Estimates, from a fitted model

# ML-estimated band gap [eV]; ML-estimated Young's modulus [GPa]
Li4.49Al0.51TeO6, 4.90, 141
Mo0.69W0.31S0.33Se1.67, 1.67, 85
Hg5Bi2Te8, 0.58, 36.4
Tl2InAlSe4, 1.59, 37.2
Ga1.92Cu0.08Se2.5, 1.93, 55
K2V0.98Ga0.02AgS4, 1.84, 23.0
O1 Sb1 Yb1 Zn1 (space group P4/nmm), 0.82, 65
Ag2 Mg1 S4 Si1, 3.27, 49.0
AlSb0.21P0.79 (space group F-43m), 1.87, 109
In0.5Ga1.5HgSe4, 1.85, 51
In4 P3 Pr3 S6 Se12, 2.12, 44.3
NiO0.89F0.11, 3.79, 205
Cu13 Mo1 S16 Si3, 1.90, 79
Cr1 Cs3 Ga2 O9 Pr1, 2.83, 60
Sr2.7Ba0.3SiO5, 5.75, 114
Sm4Ti(SO)4, 1.13, 122
Pr3Y4NbBr2O12, 3.73, 135
In2S0.15O2.85, 3.19, 161
Gd6 Rb1 S11 Sm1, 2.25, 77
Rb2Ga1.3In0.7P2Se9, 2.26, 27.8
Cu0.06Hg0.94Br2, 2.69, 16.4
Rb2.8K0.2In2I9, 2.38, 13.3
Br1 Nd2 O4 Sm1, 4.21, 105
Bi1.55Sb0.45Te3, 0.15, 49.0
Ba2 Ge3 Rb2 Se9, 2.50, 28.0
Cu0.6SbIr0.4S, 0.84, 95
K1 La1 S4, 2.54, 48.7
MgSi0.8Ni0.2As2, 1.01, 81
LiLuO2, 6.21, 156
KRb1.98H0.02AsO4, 4.97, 34.8
Cs0.75Rb0.25CeCuS3, 1.58, 44.7
Cu2 Hg1 Se2, 0.87, 49.0